ML estimates for materials that may not exist (not simulated directly)

Calculations on (La,Pa)O_x-inserted amorphous SiO2/HfO2 (inserted cations: 50% La, 50% Pa) with ML-r2SCAN (remark: a learned potential made the glass; this method failed a lab check; the HfO2 is largely crystalline) yield a ΔV_T of -0.347 V.

With ML-HSE06 + spin-orbit coupling, we obtain for the interface of Ge with InGaAs (In fraction 0.25) grown on InP(001) (remark: this method failed a lab check) a conduction band discontinuity ΔE_c (positive if higher in In0.25Ga0.75As) of -0.06 eV.